Machine-learning estimates, not calculations

ferroelectric orthorhombic HfO2, P_O substitution next to strontium on the hafnium site / ML-HSE06 / binding energy (positive if they attract) (Fermi level at the host's own trapped hole's level): -1.79 eV
3C-SiC in F-43m, Sn_Si-Zr_C pair / surrogate HSE06 / binding energy of the 0 complex: 0.05 eV